# Learned estimates of DFT results (not first-principles results)

Ag3Ru on amorphous HfO2
functional: ML-DFT (r2SCAN)
remark: a learned potential made the glass; this method failed a lab check
effective work function of the metal on the dielectric: 4.12 eV

crystalline CdNb on amorphous Al2O3
functional: ML-DFT (r2SCAN)
remark: a learned potential made the glass; this method failed a lab check
effective work function of the metal on the dielectric: 3.91 eV

Ta3Fe deposited on amorphous hafnium silicate
functional: ML-DFT (r2SCAN)
remark: a learned potential made the glass; this method failed a lab check
effective work function of the metal on the dielectric: 4.11 eV

RuBe deposited on amorphous alumina
functional: ML-DFT (r2SCAN)
remark: a learned potential made the glass; this method failed a lab check
effective work function of the metal on the dielectric: 4.26 eV